Calculated results with some random noise added

| Compound | Space group | System | Functional | Remark | Result |
|---|---|---|---|---|---|
| wurtzite gallium nitride | - | tin–sulfur defect pair (Sn_Ga–S_N) | approximate HSE06 | at or just beyond a band edge in HSE06 | (+1/0) donor level above the valence band 3.02 eV |
| C | Fd-3m | Sn on C's site next to interstitial H | approximate HSE06 | - | (+1/0) donor level above the valence band 2.45 eV |
| 2H-MoS2 | P63/mmc | O on S's site next to interstitial H | approximate HSE06 | - | (+1/0) donor level above the valence band 0.98 eV |
| monoclinic hafnium oxide | - | lithium–tin defect pair (Li_i–Sn_Hf) | approximate HSE06 | - | (+1/-1) transition level above the valence band 4.08 eV |
| c-indium oxide | - | zirconium–carbon defect pair (Zr_In–C_O) | approximate HSE06 | C_O–Zr_In(+2) has rearranged away from the named sites | (+2/0) transition level above the valence band 2.29 eV |
| A-type lanthanum oxide | - | silicon–hafnium defect pair (Si_La–Hf_La) | approximate HSE06 | the host may rearrange around Hf_La–Si_La(+4); the host may rearrange around Hf_La–Si_La(+5) | (+5/+4) transition level above the valence band 0.51 eV |
| cubic Y2O3 | Ia-3 | Ca on Y's site next to Ge on Y's site | approximate HSE06 | some electrons of Ca_Y–Ge_Y(-3) may be the host's own | (-2/-3) triple acceptor level above the valence band 5.83 eV |
| ZnTe | F-43m | Cl on Te's site next to a vacancy of Zn | approximate HSE06 | - | (+1/0) donor level above the valence band 0.47 eV |
| diamond cubic silicon | Fd-3m | silicon vacancy | approximate HSE06 | the host may rearrange around v_Si(-2) | (-1/-2) double acceptor level above the valence band 0.56 eV |
| tetragonal tin monoxide | - | oxygen divacancy (V_O–V_O) | approximate HSE06 | - | (+2/0) transition level above the valence band -0.04 eV |
| diamond-cubic germanium | Fd-3m | carbon–bismuth defect pair (C_Ge–Bi_Ge) | approximate HSE06 | - | acceptor ionization energy (0/-1) 0.62 eV |
| anatase TiO2 | I41/amd | Mg on Ti's site next to Y on Ti's site | approximate HSE06 | the host may rearrange around Mg_Ti–Y_Ti(+1); a lower state of Mg_Ti–Y_Ti(+1) may be missing; the host may rearrange around Mg_Ti–Y_Ti(0) | (+1/0) donor level above the valence band 0.26 eV |
| Si2N2O | Cmc21 | vacancy of N next to a vacancy of Si | approximate HSE06 | v_N–v_Si(-2) can rearrange into a lower defect; v_N–v_Si(-3) can rearrange into a lower defect; v_N–v_Si(-3) may not be converged; v_N–v_Si can rearrange into a lower defect | (-2/-3) triple acceptor level above the valence band 4.09 eV |
| tetragonal germanium dioxide | - | nitrogen–gallium defect pair (N_O–Ga_Ge) | approximate HSE06 | - | (-1/-2) double acceptor level above the valence band 2.16 eV |
| tetragonal rutile tin dioxide | - | zinc–gallium defect pair (Zn_Sn–Ga_Sn) | approximate HSE06 | - | (-2/-3) triple acceptor level above the valence band 1.43 eV |
| HfZrO4 | Pc | Mg on Hf's site next to Ti on Hf's site, an ordered alloy | approximate HSE06 | - | (-3/-4) transition level above the valence band 5.17 eV |
| alpha-Al2O3 | R-3c | Mg on Al's site next to a vacancy of Al | approximate HSE06 | Mg_Al–v_Al(+1) can rearrange into a lower defect; the host may rearrange around Mg_Al–v_Al(+1); Mg_Al–v_Al(0) can rearrange into a lower defect; Mg_Al–v_Al can rearrange into a lower defect | (+1/0) donor level above the valence band 1.3 eV |
| β-gallium oxide | C2/m | nitrogen–calcium defect pair (N_O–Ca_Ga) | approximate HSE06 | Ca_Ga–N_O(+1) has rearranged away from the named sites; the host may rearrange around Ca_Ga–N_O(+1) | (+1/-1) transition level above the valence band 2.65 eV |
| rock salt magnesium oxide | - | vacancy–boron defect pair (V_O–B_Mg) | approximate HSE06 | B_Mg–v_O can rearrange into a lower defect | acceptor ionization energy (0/-1) 5.83 eV |
| 4H-SiC | P63mc | P on Si's site next to a vacancy of Si | approximate HSE06 | P_Si–v_Si can rearrange into a lower defect | acceptor ionization energy (0/-1) 1.99 eV |
| ZrSiO4 | I41/amd | Al on Si's site next to a vacancy of O | approximate HSE06 | - | (+2/+1) double donor level above the valence band 0.62 eV |
| alpha-quartz silica | P3221 | lithium–vacancy defect pair (Li_i–V_Si) | approximate HSE06 | the host may rearrange around v_Si–Li_i(0); the host may rearrange around v_Si–Li_i(-1) | acceptor ionization energy (0/-1) 2.35 eV |
| zinc-blende AlAs | F-43m | C on As's site next to a vacancy of As | approximate HSE06 | - | (0/-2) transition level above the valence band 1.35 eV |
| h-boron nitride | P63/mmc | boron–aluminum defect pair (B_N–Al_B) | approximate HSE06 | - | acceptor ionization energy (0/-1) 4.39 eV |
| 3C-gallium phosphide | - | hydrogen–vacancy defect pair (H_i–V_Ga) | approximate HSE06 | - | acceptor ionization energy (0/-1) 0.42 eV |
| zinc blende indium phosphide | - | zinc–carbon defect pair (Zn_In–C_P) | approximate HSE06 | C_P–Zn_In(+3) has rearranged away from the named sites; C_P–Zn_In(+2) can rearrange into a lower defect; the host may rearrange around C_P–Zn_In(+2); at or just beyond a band edge in HSE06 | (+3/+2) triple donor level above the valence band 0.15 eV |
| cubic BAs | F-43m | B vacancy | approximate HSE06 | - | (-2/-3) triple acceptor level above the valence band 1.8 eV |
| tungstenite (tungsten disulfide) | P63/mmc | hydrogen–vacancy defect pair (H_i–V_S) | approximate HSE06 | - | acceptor ionization energy (0/-1) 1.06 eV |
| rhombohedral LaAlO3 | R-3c | Sr on La's site next to a vacancy of La | approximate HSE06 | Sr_La–v_La(0) has rearranged away from the named sites; the host may rearrange around Sr_La–v_La(0); Sr_La–v_La(-2) has rearranged away from the named sites; the host may rearrange around Sr_La–v_La(-2) | (0/-2) transition level above the valence band 1.22 eV |
| monoclinic ZrO2 | P21/c | Cl on O's site next to F on O's site | approximate HSE06 | - | (+1/0) donor level above the valence band 5.26 eV |
| zinc blende gallium arsenide | F-43m | nitrogen–gallium defect pair (N_As–Ga_As) | approximate HSE06 | - | (-1/-2) double acceptor level above the valence band 0.86 eV |